Rough figures, taken from calculations and perturbed at random

At the approximate DFT-HSE06 level, C at the O position next to the Ga self-interstitial (C_{O}–Ga_{i}) in β-gallium(III) oxide (C2/m) (remark: C_O–Ga_i(+6) may not be converged) shows a pair binding energy (energy released on pairing) for (C_{O}-Ga_{i})^{••••••} from C_{O}^{•••} + Ga_{i}^{•••} of -1.48 eV. According to approximate DFT-HSE06, Al on Hf's site next to a vacancy of O in monoclinic HfO2 (P21/c) (remark: at or just beyond a band edge in HSE06) has a transition level ε(2-/3-) measured from the VBM of 5.84 eV. At the approximate DFT-HSE06 level, Ge at the Zr position next to N at the O position (GeZr–NO) in m-zirconium dioxide shows a transition level ε(+/-) measured down from the CBM of 3.23 eV. According to approximate DFT-HSE06, Al at the Zr position next to Ta at the Hf position (AlZr–TaHf) in ordered Hf0.5Zr0.5O2 (Pc) (an ordered alloy) has a transition level ε(+/0) measured from the VBM of 1.28 eV.